Surrogate-model predictions

Within ML-estimated HSE, Ag_Al-Si_Al in corundum (Al₂O₃) is found to have a binding energy Eb for Ag_Al[2-] + Si_Al[+] → (Ag_Al-Si_Al)[-] (energy cost of separating the pair) of 1.13 eV.
Within ML-predicted HSE, Be on La's site next to interstitial Cu in rhombohedral LaAlO3 in R-3c is found to have a binding energy Eb for Be_La[-] + Cuᵢ[2+] → (Be_La-Cuᵢ)[+] (energy cost of separating the pair) of 1.82 eV.
Within ML-estimated HSE, As_N-Si_Al in AlN (remark: shallow levels aren't counted) is found to have a triple donor level (3+/2+) below Ec of 5.53 eV.
Mg_Ga-Y_Ga in GaAs was studied in ML-estimated HSE, where its binding energy Eb for Mg_Ga[-] + Y_Ga[0] → (Mg_Ga-Y_Ga)[-] (energy cost of separating the pair) equals -0.01 eV.
Within surrogate HSE, a defect pair of an interstitial Fe atom and an interstitial vanadium atom in Si is found to have a binding energy Eb for Fermi energy at the valence band edge (energy cost of separating the pair) of -0.19 eV.
Within ML-estimated HSE, Ta migration by the interstitial mechanism in GaN in P63mc (wurtzite, charge +4) is found to have a migration barrier of 1.66 eV.
Se on O's site next to a vacancy of Si in α-quartz SiO2 in P3221 was studied in ML-estimated HSE (remark: shallow levels aren't counted), where its double acceptor level (-/2-) above Ev equals 5.36 eV.
Ag_Zn-Coᵢ in ZnTe was studied in ML-estimated HSE, where its binding energy Eb for Ag_Zn[-] + Coᵢ[+] → (Ag_Zn-Coᵢ)[0] (energy cost of separating the pair) equals 0.5 eV.
Hf migration by the vacancy mechanism in SiC in F-43m (3C, on C's site, paired with a vacancy of C, charge +2) was studied in surrogate r²SCAN, where its migration barrier equals 6.32 eV.
C migration by the interstitial mechanism in SnO in P4/nmm (tetragonal, charge +2) was studied in surrogate r²SCAN, where its migration barrier equals 1 eV.
Nb_Hf-Zr_Hf in m-HfO₂ was studied in ML-predicted HSE, where its binding energy Eb for Nb_Hf[+] + Zr_Hf[0] → (Nb_Hf-Zr_Hf)[+] (energy cost of separating the pair) equals 0 eV.
Ge on In's site next to a vacancy of Ga in CuAu-I ordered InGaAs2 in P-4m2 (an ordered alloy) was studied in ML-predicted HSE, where its binding energy Eb for Ge_In[+] + V_Ga[3-] → (Ge_In-V_Ga)[2-] (energy cost of separating the pair) equals 0.84 eV.
Al_Mg-Zn_Mg in MgO was studied in ML-predicted HSE (remark: shallow levels aren't counted), where its acceptor level (0/-) above Ev equals 6.43 eV.
Within ML-predicted HSE, Cl on O's site next to In on Sn's site in rutile SnO2 in P42/mnm is found to have a binding energy Eb for Fermi energy at the valence band edge (energy cost of separating the pair) of 0.64 eV.
Lu on Si's site next to P on Si's site in Si2N2O in Cmc21 was studied in ML-HSE, where its binding energy Eb for Fermi energy at the conduction band edge (energy cost of separating the pair) equals -0.98 eV.
Coᵢ-Zrᵢ in baddeleyite (ZrO₂) was studied in ML-predicted HSE, where its binding energy Eb for Coᵢ[+] + Zrᵢ[2+] → (Coᵢ-Zrᵢ)[3+] (energy cost of separating the pair) equals 0.13 eV.